Surrogate-model predictions for materials that may not exist (not first-principles results):

ML-r2SCAN predicts that Nb<sub>4</sub>V<sub>2</sub>Ni<sub>3</sub>S<sub>18</sub> (P2<sub>1</sub>/c, No. 14) has a cell volume per atom of 19.1 A^3/atom.
ML-r2SCAN predicts that BaMg<sub>4</sub>AuHf<sub>2</sub> (R-3m, No. 166) has a cell volume per atom of 25.3 A^3/atom.
ML-r2SCAN+U predicts that RbKCoO<sub>3</sub> (P2<sub>1</sub>/m, No. 11) has a cell volume per atom of 18.7 A^3/atom.
ML-HSE06 gives ordered SnSe<sub>0.125</sub>S<sub>0.875</sub> (R3, No. 146) a cell volume per atom of 27.1 A^3/atom.
ML-r2SCAN gives NiCu2Cd4 (C2/m) a cell volume per atom of 16.8 A^3/atom.
ML-r2SCAN gives Y6Sc8Ge3P2S9 (Cm) a cell volume per atom of 20.4 A^3/atom.
ML-r2SCAN gives SrMgCl<sub>4</sub> (I4<sub>1</sub>/a, No. 88) a cell volume per atom of 26.3 A^3/atom.
ML-r2SCAN+rVV10 gives Li<sub>2</sub>RbSb (Pmmn) a cell volume per atom of 28.8 A^3/atom.
ML-r2SCAN gives Sr2Pt4In3Sb (P-4m2) a cell volume per atom of 23.2 A^3/atom.
ML-r2SCAN predicts that Fr2TiIn2P2O9 (P-1) has a cell volume per atom of 18.6 A^3/atom.
ML-r2SCAN+rVV10 predicts that Mg<sub>6</sub>Al<sub>6</sub>Si<sub>4</sub>Se<sub>21</sub> (Pm, No. 6) has a cell volume per atom of 24.4 A^3/atom.
ML-r2SCAN+U predicts that CaNiF5 (C2/c) has a cell volume per atom of 14.2 A^3/atom.
ML-r2SCAN predicts that HfSc<sub>3</sub>Ag<sub>2</sub> (Fmm2, No. 42) has a cell volume per atom of 21.2 A^3/atom.
ML-r2SCAN predicts that Zn<sub>4</sub>O(PO<sub>4</sub>)<sub>2</sub> (R32, No. 155) has a cell volume per atom of 12.0 A^3/atom.
ML-HSE06 gives FePa<sub>2</sub>O<sub>6</sub> (P4<sub>2</sub>/mnm, No. 136) a cell volume per atom of 14.1 A^3/atom.
ML-r2SCAN predicts that ordered CuSiAsSe<sub>0.5</sub>Te<sub>0.5</sub> (Pm, No. 6) has a cell volume per atom of 22.2 A^3/atom.
ML-r2SCAN predicts that Nb<sub>5</sub>Y<sub>3</sub> (I4/mcm, No. 140) has a cell volume per atom of 22.6 A^3/atom.
ML-r2SCAN+rVV10 gives SiMg<sub>6</sub>Ag<sub>2</sub> (P4/mmm, No. 123) a cell volume per atom of 19.7 A^3/atom.
ML-r2SCAN predicts that CaYFe<sub>2</sub>B<sub>8</sub> (P-1, No. 2) has a cell volume per atom of 9.74 A^3/atom.
ML-r2SCAN predicts that ScTe<sub>4</sub>As<sub>4</sub>Rh<sub>3</sub> (I4/mmm, No. 139) has a cell volume per atom of 21.2 A^3/atom.
ML-r2SCAN predicts that LaZr<sub>3</sub>Zn<sub>4</sub>Ga<sub>2</sub>Cu<sub>5</sub>Sn<sub>2</sub> (P-3m1, No. 164) has a cell volume per atom of 17.5 A^3/atom.
ML-r2SCAN predicts that Hf<sub>3</sub>ScSiGe<sub>3</sub>Pt<sub>8</sub> (I-4, No. 82) has a cell volume per atom of 17.2 A^3/atom.
ML-rev-vdW-DF2 predicts that NaAgCl<sub>4</sub> (C2/c, No. 15) has a cell volume per atom of 25.0 A^3/atom.
ML-PBEsol predicts that NpH (Amm2) has a cell volume per atom of 13.8 A^3/atom.
ML-r2SCAN predicts that HfNbAlC (P-6m2, No. 187) has a cell volume per atom of 15.4 A^3/atom.
ML-r2SCAN predicts that YAgIn (Imm2, No. 44) has a cell volume per atom of 23.6 A^3/atom.
ML-r2SCAN+rVV10 predicts that Sb<sub>2</sub>P<sub>3</sub>S<sub>9</sub> (P2<sub>1</sub>/c, No. 14) has a cell volume per atom of 23.7 A^3/atom.
ML-r2SCAN+rVV10 predicts that Ag3Au2 (I4/mmm) has a cell volume per atom of 17.1 A^3/atom.
ML-r2SCAN gives RhMo<sub>3</sub>N<sub>2</sub> (P6<sub>3</sub>/mmc, No. 194) a cell volume per atom of 11.6 A^3/atom.
ML-r2SCAN gives CdAl<sub>2</sub>ThO<sub>6</sub> (P2<sub>1</sub>/m, No. 11) a cell volume per atom of 10.7 A^3/atom.
ML-r2SCAN+U gives Cu<sub>2</sub>MgAl<sub>4</sub>(PO<sub>4</sub>)<sub>6</sub> (P1, No. 1) a cell volume per atom of 11.7 A^3/atom.
ML-r2SCAN+rVV10 predicts that C<sub>8</sub>H<sub>7</sub>NO<sub>6</sub> (P2<sub>1</sub>/m, No. 11) has a cell volume per atom of 9.12 A^3/atom.